# Surrogate-model predictions (not simulated directly)

[ML-DFT (r2SCAN)] Li₂RaP₂ (No. 139): formation energy = -0.93 eV/atom
[ML-hybrid DFT (HSE06)] Co₅PdGe₈ (No. 216): estimated band gap = 0.00 eV
[ML-r²SCAN+U+rVV10] Ni(C₂H₅)₂(SO₄)₂ (No. 2): bulk modulus = 25.4 GPa
[ML-DFT (r2SCAN)] Mn₆Cu₅Ga (No. 71), (001) surface: work function = 4.25 eV
[ML-r²SCAN+D3] a-Te₄₅As₂₈Ga₁₉Si₈ (remark: a learned potential made the glass): estimated gap without tail states = 1.22 eV
[ML-DFT (r2SCAN)] Heusler Co₂VSn, (111) surface: surface energy = 2.15 J/m2
[ML-DFT (r2SCAN)] Mg₂PdIn (No. 216): formation energy = -0.43 eV/atom
[ML-DD-RSH-CAM] AlAs (F-43m), Mo on As's site (remark: further charges may be stable): transition level above valence band (+1/0) = 0.72 eV
[ML-r²SCAN+rVV10] trigonal Ti₂O (011̄1) on a cubic ZnRh₂O₄ (110) substrate (remark: this method failed a lab check): work of separation = 4.87 J/m²
[ML-DFT (r2SCAN)] SrCaGeS₄ (No. 11), (100) surface, from the bulk band edges: ionization potential = 5.69 eV
[ML-r²SCAN+rVV10 with HSE06 band edges] Cu (100)–monolayer SnSe interface (remark: this method failed a lab check): electron barrier = 0.57 eV
[ML-r²SCAN+rVV10 with HSE06 band edges] hexagonal Si₃N₄ (112̄0)/cubic ZnGa₂O₄ (111) heterostructure, coincidence cell 2: valence offset (film less substrate) = 1.41 eV